Neural-network predictions (not first-principles results)

When Li4Mo5O17 in P-1 is calculated with ML-DFT (r2SCAN), the predicted band gap E$_{g}$ is 3.3 eV.